Estimates for ideal, clean interfaces

## Ni3N(11-21) (P6_322) with a Ru(10-11) (P6_3/mmc) overlayer
ML-r2SCAN+rVV10 results
W_sep: 5.22 J/m2

## P-3m1 Cs2PtC2(10-10) on I-42d ZnGeP2(110)
ML-r2SCAN+rVV10 results
W_sep: 0.46 J/m2